Surrogate-model predictions

Q: What does ML-r2SCAN+rVV10 give for P213 CoSi(110) on P4/mbm Mo3B2(201)?
A: The ideal work of separation (W_sep) is 3.94 J/m^2.

Q: What does ML-r2SCAN+rVV10 give for a LiAlGe (110)/AlSb (100) stack?
A: The ideal work of separation (W_sep) is 0.99 J/m^2.

Q: What does ML-r2SCAN+rVV10 give for a V₃B₄ (110)/ThOSe (001) stack (remark: this method failed a lab check: work of separation)?
A: The ideal work of separation (W_sep) is 1.07 J/m^2.

Q: What does ML-r2SCAN+rVV10 give for a LaGaO₃ (001)/Sb₂S₃ (100) stack?
A: The ideal work of separation (W_sep) is 0.42 J/m^2.

Q: What does ML-r2SCAN+rVV10 give for I-4 Zr3Te(110) on P-6m2 MoC(10-11)?
A: The ideal work of separation (W_sep) is 4.27 J/m^2.

Task: estimate the ML-r2SCAN+rVV10 result for a Ta₂B (001)/ScF₃ (100) stack (remark: this method failed a lab check: work of separation).
Answer: ideal work of separation (W_sep) 1.03 J/m^2

Q: What does ML-r2SCAN+rVV10 give for a MoSi₂ (101)/cubic SrZrO₃ (100) stack (remark: this method failed a lab check: work of separation)?
A: The ideal work of separation (W_sep) is 1.84 J/m^2.

Q: What does ML-r2SCAN+rVV10 give for a Tc (0001)/Zr (0001) stack?
A: The ideal work of separation (W_sep) is 4.65 J/m^2.

Q: What does ML-r2SCAN+rVV10 give for a NbIr₃ (110)/BP (110) stack (remark: this method failed a lab check: work of separation)?
A: The ideal work of separation (W_sep) is 3.88 J/m^2.

Q: What does ML-r2SCAN+rVV10 give for a MoC (112̄0)/Cu₂ZnGeS₄ (110) stack (remark: this method failed a lab check: work of separation)?
A: The ideal work of separation (W_sep) is 1.78 J/m^2.

Q: What does ML-r2SCAN+rVV10 give for P63/mmc Co(10-11) on I4/mmm La2O2Te(103) (remark: this method failed a lab check: work of separation)?
A: The ideal work of separation (W_sep) is 1.54 J/m^2.

Task: estimate the ML-r2SCAN+rVV10 result for a PbS (111)/hexagonal CdS (112̄0) stack.
Answer: ideal work of separation (W_sep) 0.42 J/m^2

Task: estimate the ML-r2SCAN+rVV10 result for a Ti (0001)/LiO (101̄0) stack (remark: this method failed a lab check: work of separation).
Answer: ideal work of separation (W_sep) 6.22 J/m^2

Q: What does ML-r2SCAN+rVV10 give for an YCo₅ (101̄0)/Ho (0001) stack?
A: The ideal work of separation (W_sep) is 4.07 J/m^2.

Task: estimate the ML-r2SCAN+rVV10 result for a Ba₂PbO₄ (001)/KCl (100) stack.
Answer: ideal work of separation (W_sep) 0.77 J/m^2

Q: What does ML-r2SCAN+rVV10 give for a CuAu₃ (111)/FeNi₃ (111) stack?
A: The ideal work of separation (W_sep) is 3.23 J/m^2.

Q: What does ML-r2SCAN+rVV10 give for P63/mmc C(0001) on Cmcm CaAg(111)?
A: The ideal work of separation (W_sep) is 0.52 J/m^2.

Task: estimate the ML-r2SCAN+rVV10 result for a ZnSe (111)A/SrAgP (101̄0) stack.
Answer: ideal work of separation (W_sep) 0.66 J/m^2

Q: What does ML-r2SCAN+rVV10 give for a Ta₂Se (001)/ZnGeO₃ (0001) stack (remark: this method failed a lab check: work of separation)?
A: The ideal work of separation (W_sep) is 0.57 J/m^2.

Task: estimate the ML-r2SCAN+rVV10 result for a RuAl (100)/TiW (110) [bcc (110)] stack.
Answer: ideal work of separation (W_sep) 6.07 J/m^2

Q: What does ML-r2SCAN+rVV10 give for a Rh₂S₃ (001)/RbI (110) stack?
A: The ideal work of separation (W_sep) is 0.44 J/m^2.

Q: What does ML-r2SCAN+rVV10 give for P63/mmc AgAlO2(10-10) on Immm RbO(001)?
A: The ideal work of separation (W_sep) is 0.43 J/m^2.

Q: What does ML-r2SCAN+rVV10 give for a ScB₂ (0001)/LiTl (110) stack?
A: The ideal work of separation (W_sep) is 2.69 J/m^2.

Task: estimate the ML-r2SCAN+rVV10 result for a TaSi₂ (101̄1)/Ir (100) stack.
Answer: ideal work of separation (W_sep) 5.22 J/m^2

Task: estimate the ML-r2SCAN+rVV10 result for a Na (100)/SmSF (001) stack (remark: this method failed a lab check: work of separation).
Answer: ideal work of separation (W_sep) 0.77 J/m^2

Task: estimate the ML-r2SCAN+rVV10 result for I4/mcm V5Si3(100) on Pnma SrCaGe(100) (remark: this method failed a lab check: work of separation).
Answer: ideal work of separation (W_sep) 1.94 J/m^2

Q: What does ML-r2SCAN+rVV10 give for Pnnm NiSb2(010) on I-42d CuAlS2(101) (remark: this method failed a lab check: work of separation)?
A: The ideal work of separation (W_sep) is 0.67 J/m^2.

Q: What does ML-r2SCAN+rVV10 give for an InBi (001)/Ru (0001) stack?
A: The ideal work of separation (W_sep) is 2.21 J/m^2.

Q: What does ML-r2SCAN+rVV10 give for a LiTl (110)/BeS (110) stack (remark: this method failed a lab check: work of separation)?
A: The ideal work of separation (W_sep) is 0.69 J/m^2.

Q: What does ML-r2SCAN+rVV10 give for TiAl (101) in contact with BaO (110) (remark: this method failed a lab check: a work of adhesion's change between two substrates)?
A: The separation work is 1.52 J/m^2.

Q: What does ML-r2SCAN+rVV10 give for P-3m1 Ag2F(10-10) on F-43m SiGe(110) (remark: this method failed a lab check: work of separation)?
A: The ideal work of separation (W_sep) is 2.18 J/m^2.

Task: estimate the ML-r2SCAN+rVV10 result for a SrZn₂As₂ (0001)/BaAgSb (0001) stack.
Answer: ideal work of separation (W_sep) 0.56 J/m^2